{"compound": "monolayer GaS on Cu(111)", "method": "ML-r2SCAN+rVV10 with HSE06 band edges", "remark": "this method failed a lab check", "n-type Schottky barrier [eV]": 0.6}
{"compound": "amorphous Si94K6 oxide", "method": "ML-r2SCAN+rVV10", "remark": "a learned potential made the glass", "Young's modulus (Y) [GPa]": 62}
{"compound": "KCl(110)/Ba3P4(110) heterojunction", "method": "ML-r2SCAN+rVV10 with HSE06 band edges", "VBM of the film relative to the substrate [eV]": -4.2}
{"compound": "tetragonal intermetallic Mn2In3Au3", "space_group": "I4/mcm", "system": "Au vacancy hopping, path: the easiest", "method": "ML-r2SCAN on a learned potential's paths", "activation energy for migration [eV]": 0.8}
{"compound": "C2/c Nb2O5(100) on Cc Cu2SnS3(010)", "method": "ML-r2SCAN+rVV10 with HSE06 band edges", "VBM of the film relative to the substrate [eV]": -3.0}
{"compound": "non-crystalline Ge0.11As0.31Sb0.16Te0.42", "method": "ML-r2SCAN+rVV10", "remark": "a learned potential made the glass", "Young's modulus (Y) [GPa]": 23}
{"compound": "triclinic CdBe7Ge16O40", "space_group": "P1", "method": "ML-DFT-HSE06", "formation energy per atom [eV atom⁻¹]": -1.9}
{"compound": "orthorhombic radium cerium selenide RaCeSe3", "space_group": "Pnma", "method": "ML-r2SCAN+rVV10", "predicted E_gap [eV]": 0.8}
{"compound": "a-Al2O3/Pt3Y interface, with 2 interfacial O atoms per nm²", "method": "ML-DFT-r2SCAN", "remark": "a learned potential made the glass; this method failed a lab check", "gate electrode EWF [eV]": 4.8}
{"compound": "Co3Ba on amorphous HfO2", "method": "ML-DFT-r2SCAN", "remark": "a learned potential made the glass", "work of adhesion Wad for rigid separation [J/m²]": 1.9}
{"compound": "Ba6Al3Ga3As10", "space_group": "R-3c", "method": "ML-r2SCAN+rVV10", "hole mass [m₀]": 1.2}
{"compound": "Ba2NF(10-14)/LaSF(001) heterojunction", "method": "ML-r2SCAN+rVV10 with HSE06 band edges", "VBM of the film relative to the substrate [eV]": 1.9}
{"compound": "hexagonal rubidium copper thorium selenide RbCuThSe3", "space_group": "P6322", "system": "for T = 300 K", "method": "ML-r2SCAN+rVV10", "isotopically pure lattice thermal conductivity [W/(m K)]": 1.4}
{"compound": "hexagonal Mg4P6N12Te", "space_group": "P63mc", "system": "V_N", "method": "ML-r2SCAN with HSE06 band edges", "remark": "further charges may be stable", "trap level Et − Ev (+/0) [eV]": 2.5}
{"compound": "RbLaO2(10-14) on a NbPd3(101) substrate", "method": "ML-r2SCAN+rVV10", "remark": "this method failed a lab check", "ideal work of separation (W_sep) [J/m²]": 2.1}
{"compound": "hexagonal intermetallic Al13Ni3Ir2Ru3 (11-21)", "space_group": "P-6m2", "method": "ML-DFT-r2SCAN", "vacuum work function [eV]": 4.5}
{"compound": "Al(111)/SrMoO4(112) (scheelite structure)", "method": "ML-r2SCAN+rVV10", "remark": "this method failed a lab check", "separation work [J/m²]": 0.7}
{"compound": "Mg3V2O8", "space_group": "R-3m", "system": "interstitial H", "method": "ML-r2SCAN with HSE06 band edges", "remark": "further charges may be stable", "trap level Et − Ev (+/0) [eV]": 3.1}
{"compound": "hexagonal intermetallic MgAu2Ga2", "space_group": "P63/mmc", "method": "ML-DFT-r2SCAN", "bulk modulus B0 [GPa]": 89}
{"compound": "Sr3Sc2Si3O12", "space_group": "Ia-3d", "system": "(110) surface, from the bulk band edges", "method": "ML-DFT-HSE06", "E_vac − E_VBM [eV]": 7.0}
{"compound": "amorphous As57Ag7S30Se6", "method": "ML-r2SCAN+rVV10", "remark": "a learned potential made the glass", "material density [g/cm³]": 4.3}
{"compound": "monoclinic Sn2Cd2AsP3", "space_group": "C2", "system": "Sb_Sn, under the most favorable growth conditions for the defect", "method": "ML-r2SCAN with HSE06 band edges", "remark": "further charges may be stable", "midgap formation energy [eV]": 0.8}
{"compound": "cubic molybdenum aluminum carbide Mo3Al2C (310)", "space_group": "P4132", "method": "ML-DFT-r2SCAN", "surface formation energy [J/m²]": 2.3}
{"compound": "Ge/a-Yb0.8Mg0.2O1.4 interface", "method": "ML-r2SCAN with hybrid band edges", "remark": "a learned potential made the glass; this method failed a lab check", "CBM of the insulator relative to the semiconductor [eV]": 2.6}
{"compound": "PtSi contact to 4H-SiC(000-1)", "method": "ML-DFT-r2SCAN", "interface energy per unit area [J/m²]": 1.3}
{"compound": "Sb", "space_group": "R-3m", "system": "dilute Zn solute", "method": "ML-r2SCAN+rVV10", "solution energy relative to the elemental solute [eV]": 0.6}
{"compound": "a-Al2O3/crystalline Nb3Re interface, with 4.5 interfacial O atoms per nm²", "method": "ML-DFT-r2SCAN", "remark": "a learned potential made the glass", "work of adhesion Wad for rigid separation [J/m²]": 2.5}
{"compound": "orthorhombic Ba2YC2O6F3", "space_group": "Pbcn", "system": "N_O", "method": "ML-r2SCAN with HSE06 band edges", "remark": "further charges may be stable", "acceptor ionization energy (0/−) [eV]": 3.2}
{"compound": "ScRh on O-terminated diamond(110)", "method": "ML-r2SCAN with HSE06 band edges", "remark": "this method failed a lab check", "n-type Schottky barrier [eV]": 3.8}
{"compound": "Cr3Ge3Pt6Se16", "space_group": "P2/m", "method": "ML-r2SCAN+rVV10", "formation energy per atom [eV atom⁻¹]": -0.5}
{"compound": "BaGa2GeTe5", "space_group": "Pc", "system": "at 300 K", "method": "ML-DFT-r2SCAN", "isotopically pure lattice thermal conductivity [W/(m K)]": 0.5}
{"compound": "triclinic InSeO4H", "space_group": "P-1", "system": "Br_O", "method": "ML-DFT-HSE06", "remark": "further charges may be stable", "acceptor ionization energy (0/−) [eV]": 3.4}